Learned estimates of DFT results for materials that may not exist:

NiLu₂O₅ [Cmcm]
functional: ML-HSE06 hybrid DFT
modulus of rigidity (G): 55 GPa

LiCsSe [P4/nmm]
functional: ML-HSE06 hybrid DFT
predicted energy gap: 3.2 eV

Li8Ga3C18 [P3m1], (0001) surface
functional: ML-r2SCAN meta-GGA
energy of fluorine adsorption with the regularized-restored SCAN (r²SCAN) functional: -0.6 eV

interface between Cu(001) and Li₃PO₄(010) (lithiophosphate structure)
functional: ML-r2SCAN+rVV10 with HSE06 band edges
Schottky barrier to the conduction band: 4.1 eV